Estimated by a model fitted to DFT

[ML-r2SCAN+rVV10] P-6m2 WN(0001) on Fm-3m Al(110): interfacial work of separation = 4.35 J/m2
[ML-r2SCAN+rVV10] TaC(100)/V2C(111) stack: interfacial work of separation = 3.37 J/m2
[ML-r2SCAN+rVV10] Ir(100)/Ni3Sn4(001) stack: interfacial work of separation = 4.01 J/m2
[ML-r2SCAN+rVV10] FeCo(110)/Ca3WO6(10-1) stack (remark: this method failed a lab check: work of separation): interfacial work of separation = 1.69 J/m2
[ML-r2SCAN+rVV10] I4/m Ti5Se4(100) on Fm-3m KH(110) (remark: this method failed a lab check: work of separation): interfacial work of separation = 0.44 J/m2
[ML-r2SCAN+rVV10] In(101) in contact with rock salt-type NaF(110) (remark: this method failed a lab check: a work of adhesion's change between two substrates): interfacial work of separation = 0.44 J/m2
[ML-r2SCAN+rVV10] Sr3Ti2O7(001)/MnSe(100) stack: interfacial work of separation = 1.22 J/m2
[ML-r2SCAN+rVV10] Ce(111) in contact with TiO2(110) (brookite type) (remark: this method failed a lab check: a work of adhesion's change between two substrates): interfacial work of separation = 2.57 J/m2
[ML-r2SCAN+rVV10] MoGe2(100)/YRh2(111) stack: interfacial work of separation = 3.32 J/m2
[ML-r2SCAN+rVV10] Ir3Si(101)/InSe(0001) [P6_3/mmc] stack (remark: this method failed a lab check: work of separation): interfacial work of separation = 0.95 J/m2
[ML-r2SCAN+rVV10] Pm-3n Nb3Ge(100) on Pnnm CuSe2(010): interfacial work of separation = 3.32 J/m2
[ML-r2SCAN+rVV10] Cmcm ZrGe2(010) on I4/mmm BaO2(001) (remark: this method failed a lab check: work of separation): interfacial work of separation = 4.12 J/m2
[ML-r2SCAN+rVV10] PtGe2(101)/LiF(100) stack (remark: this method failed a lab check: work of separation): interfacial work of separation = 0.38 J/m2
[ML-r2SCAN+rVV10] Pm-3m HfRu(100) on Fm-3m ZrC(100): interfacial work of separation = 4.82 J/m2
[ML-r2SCAN+rVV10] Pm-3n V3Sb(100) on Pm-3m NdCd(100): interfacial work of separation = 2.88 J/m2
[ML-r2SCAN+rVV10] I41/amd YSi2(101) on Fd-3m Si(100) (remark: this method failed a lab check: work of separation): interfacial work of separation = 1.98 J/m2